Estimates for ideal, clean interfaces

ML-r2SCAN+rVV10 gives a film of cubic ScPt₃ (100) on tetragonal NbGa₃ (001) a work of separation (WoS) of 5.05 J/m². ML-r2SCAN+rVV10 gives a film of cubic ScSe (100) on tetragonal Ir₃Si (101) a work of separation (WoS) of 2.86 J/m². ML-r2SCAN+rVV10 gives a film of hexagonal ZrNi₃ (101̄0) on tetragonal Ga₂Te₅ (100) (remark: this method failed a lab check: work of separation) a work of separation (WoS) of 2.27 J/m². ML-r2SCAN+rVV10 gives P-3m1 TiTe2(0001) on P42/mnm CoGa3(100) a work of separation (WoS) of 0.82 J/m².